ML estimates for known or invented materials (not first-principles results):

Calculations on Mn3Pd4Sc2 (C2/m) with ML-r2SCAN meta-GGA yield a CIELAB lightness of 76.0.